ML estimates for possibly hypothetical materials (not simulated directly)

## Au2Bi/Si (100) metal-semiconductor junction, with segregated Ca
ML-r2SCAN with HSE06 band edges results
remark: this method failed a lab check
electron injection barrier: 0.43 eV

## Zr2Si/SiGe (110) metal-semiconductor junction
ML-r2SCAN with HSE06 band edges results
remark: this method failed a lab check
electron injection barrier: 0.56 eV

## Nb3Sb/In2AsP (110) metal-semiconductor junction
ML-r2SCAN with HSE06 band edges results
remark: this method failed a lab check
electron injection barrier: -0.02 eV

## TiSb2 on AlGaN2(000-1)
ML-r2SCAN with HSE06 band edges results
remark: this method failed a lab check
electron injection barrier: 1.41 eV